Output of a DFT surrogate (not simulated directly).

We ran ML-r²SCAN+U and HSE06 on rhombohedral AlLiO2 [R-3m, #166] and found that its high-frequency dielectric constant ε∞ is 2.8.
We ran ML-r²SCAN with hybrid band edges on TiO1.71N0.19 on single-layer WS2 (remark: a learned potential made the glass; this method failed a lab check) and found that its electron tunneling barrier is -0.1 eV.
When a Ca0.5Pb0.5HfO3/LaScO3 heterostructure, pseudomorphic on NdScO3(001) is calculated with an ML model of a dielectric-dependent hybrid with spin–orbit coupling (remark: this method failed a lab check), the valence-band offset (Ca0.5Pb0.5HfO3 minus LaScO3) is 1.1 eV.
We ran ML-r²SCAN+rVV10 with HSE06 band edges on cubic ZrO2 (110) contacted by orthorhombic SrSn (111) (remark: this method failed a lab check) and found that its Schottky barrier to the conduction band is 0.8 eV.
When Mg3Si2GeO9 [Pmm2] is calculated with ML-r2SCAN, the lattice contribution to the thermal conductivity at room temperature (directional average, single isotope per element, r2SCAN + BTE) is 14 W m-1 K-1.
We ran ML-HSE06 with spin–orbit coupling on an In0.125Ga0.875Sb/In0.875Ga0.125As heterostructure, pseudomorphic on GaAs(001) (remark: this method failed a lab check) and found that its valence-band offset (In0.125Ga0.875Sb minus In0.875Ga0.125As) is 0.9 eV.
We ran ML-r2SCAN on Ga8NiAg3Hg3Ru [P6/m] and found that its modulus of rigidity is 24 GPa.
We ran ML-DD-RSH-CAM on V_O in monoclinic Bi2GeO5 [C2/c, #15] (remark: further charges may be stable) and found that its (1+/0) charge transition level above the VBM is 3.0 eV.
When an isolated Pt solute atom in bcc Ti is calculated with ML-r2SCAN, the dissolution energy from the elemental solute is -2.4 eV.
When amorphous arsenic-tellurium-selenium (10 at.% As, 68 at.% Te and 22 at.% Se) is calculated with ML-r²SCAN with HSE06's shift (remark: a learned potential made the glass; this method failed a lab check), the estimated Tauc bandgap Eg is 0.6 eV.
When metavariscite (AlPO4·2H2O) is calculated with ML-r2SCAN, the modulus of rigidity is 44 GPa.
We ran ML-r2SCAN on hexagonal WRh2Si6 [P6_222, #180] and found that its E_form is -0.4 eV atom⁻¹.
When tetragonal SnRb5F4 [I-4, #82] (temperature: 300) is calculated with ML-r2SCAN, the lattice contribution to the thermal conductivity at room temperature (directional average, single isotope per element, r2SCAN + BTE) is 0.6 W m-1 K-1.
We ran ML-HSE06 on trigonal AlInMnS4 [P3m1, #156] and found that its estimated band-gap energy is 1.1 eV.
We ran ML-r²SCAN+rVV10 on amorphous gallium-germanium-tellurium-sulfur (67 at.% Ga, 5 at.% Ge, 6 at.% Te and 22 at.% S) (remark: a learned potential made the glass) and found that its formation energy per atom is -0.2 eV atom⁻¹.
When fcc Ag (100)/tetragonal SnO2 (100) is calculated with ML-r²SCAN+rVV10 (remark: this method failed a lab check), the work of separation per unit area is 1.0 J/m^2.
We ran ML-r2SCAN on the (02-21) surface of Rh3Se4O4 [R-3] and found that its WF is 5.2 eV.
We ran ML-r2SCAN on an amorphous SiO2/HfO2 stack with an oxide layer whose cations are 75% sodium and 25% gadolinium (remark: a learned potential made the glass; this method failed a lab check; the HfO2 is largely crystalline) and found that its ΔVT is -1.35 V.
We ran ML-r²SCAN+rVV10 on a bilayer of YF4 (remark: this method failed a lab check) and found that its separation energy per unit area is 0.38 J/m^2.
We ran ML-r²SCAN+rVV10 on Ta4WSb3As [Cm] and found that its E_form is -0.2 eV atom⁻¹.
When amorphous silicon-selenium-sulfur (8 at.% Si, 32 at.% Se and 60 at.% S) is calculated with ML-r²SCAN+D3 (remark: a learned potential made the glass), the formation energy per atom is -0.1 eV atom⁻¹.
When cubic SrHg (111)/hexagonal C (0001) is calculated with ML-r²SCAN+rVV10 (remark: this method failed a lab check), the work of separation per unit area is 0.7 J/m^2.
We ran ML-r2SCAN on an amorphous SiO2/HfO2 stack with an oxide layer whose cations are 50% actinium and 50% indium (remark: a learned potential made the glass; this method failed a lab check; the HfO2 is largely crystalline) and found that its ΔVT is -0.46 V.
We ran ML-r2SCAN on amorphous calcium-bismuth-barium (75 at.% Ca, 16 at.% Bi and 9 at.% Ba) (remark: a learned potential made the glass; the modulus is about 15% above a fully relaxed glass's) and found that its E is 20 GPa.